| formula | space group | system | functional | remark | result |
|---|---|---|---|---|---|
| PdK2Si5S12 | I4/mcm | chlorine substituting for sulfur | an ML model of the study of a defect (r²SCAN, against HSE06's band edges) | further charges may be stable | defect's formation energy in mid-gap, under the growth that favours it 1.4 eV |
| NbSi2 on BeTe(110) | - | - | ML-r2SCAN meta-GGA | - | interface energy 1.6 J/m² |
| amorphous Ge0.6Ba0.4O1.6/GaN | - | - | ML-r²SCAN with hybrid band edges | a learned potential made the glass; this method failed a lab check | electron barrier 1.3 eV |
| amorphous DyInO3 on 4H-SiC | - | - | ML-r²SCAN with hybrid band edges | a learned potential made the glass; this method failed a lab check; 4f levels left out | electron barrier -1.4 eV |